Surrogate-model predictions

Crystal; Symmetry; Case; Method; Remark; Trap level Et − Ev (+1/0) [eV]
h-BN; P6₃/mmc; defect pair of the B vacancy and a Cr interstitial defect (V_B–Crᵢ); ML-predicted DFT-HSE06; shallow levels aren't counted; 1.93